Estimates for ideal, clean interfaces

Q: What does estimated r2SCAN+rVV10 give for tetragonal Mo<sub>5</sub>Si<sub>3</sub>(100) on top of rhombohedral KLaTe<sub>2</sub>(10-14) (remark: this method failed a lab check: work of separation)?
A: The work of separation is 1.53 J/m².

Task: estimate the estimated r2SCAN+rVV10 result for Pm-3m MgAg(111) on Pm-3m NdHg(111).
Answer: work of separation 1.86 J/m²

Q: What does estimated r2SCAN+rVV10 give for I-42m Zr3GeO8(001) on P-421m BaS3(001)?
A: The work of separation is 0.56 J/m².

Task: estimate the estimated r2SCAN+rVV10 result for B2 TiRe(110) on top of cubic AlP(110) (remark: this method failed a lab check: work of separation).
Answer: work of separation 3.3 J/m²

Task: estimate the estimated r2SCAN+rVV10 result for trigonal BaMg<sub>2</sub>Bi<sub>2</sub>(0001) on top of cubic CaS(100).
Answer: work of separation 0.77 J/m²

Q: What does estimated r2SCAN+rVV10 give for Pca21 HfO2(100) on Pna21 CdP2(010)?
A: The work of separation is 0.68 J/m².

Task: estimate the estimated r2SCAN+rVV10 result for cubic MgRh<sub>2</sub>O<sub>4</sub>(110) on top of rhombohedral B<sub>6</sub>P(10-11).
Answer: work of separation 3.88 J/m²

Task: estimate the estimated r2SCAN+rVV10 result for hcp Os(0001) on top of cubic Laves phase HfMo<sub>2</sub>(110).
Answer: work of separation 5.56 J/m²